Estimates for ideal, clean interfaces

We ran ML-r²SCAN+rVV10 on the P4$_{2}$/mnm iridium oxide (110)/P6$_{3}$/mmc lutetium (0001) interface and found that its work per unit area to separate the interface into two free surfaces is 6.1 J/m2.

When the Pa$\bar{3}$ ruthenium diselenide (100)/P$\bar{3}$m1 barium magnesium niobate (10$\bar{1}$2) interface is calculated with ML-r²SCAN+rVV10, the work per unit area to separate the interface into two free surfaces is 0.8 J/m2.

We ran ML-r²SCAN+rVV10 on the Pm$\bar{3}$n V$_{3}$Sn (111)/4H silicon carbide (10$\bar{1}$0) interface (remark: this method failed a lab check: work of separation) and found that its work per unit area to separate the interface into two free surfaces is 3.7 J/m2.

When P-6m2 MoP(10-10) on F-43m TbNiSb(110) is calculated with ML-r²SCAN+rVV10 (remark: this method failed a lab check: work of separation), the work per unit area to separate the interface into two free surfaces is 2.3 J/m2.

When the Pm$\bar{3}$m thallium bromide (110)/Pnma sodium magnesium fluoride (010) interface is calculated with ML-r²SCAN+rVV10, the work per unit area to separate the interface into two free surfaces is 0.3 J/m2.

When the P$\bar{3}$m1 samarium oxysulfide (0001)/P$\bar{6}$m2 gallium selenide (0001) interface is calculated with ML-r²SCAN+rVV10, the work per unit area to separate the interface into two free surfaces is 0.4 J/m2.

When the P6$_{3}$/mmc V$_{2}$GaC (10$\bar{1}$0)/Im$\bar{3}$m vanadium (100) interface is calculated with ML-r²SCAN+rVV10, the work per unit area to separate the interface into two free surfaces is 3 J/m2.

We ran ML-r²SCAN+rVV10 on Pm-3m TbZn(111) on Pm-3m YbPd(110) and found that its work per unit area to separate the interface into two free surfaces is 2.2 J/m2.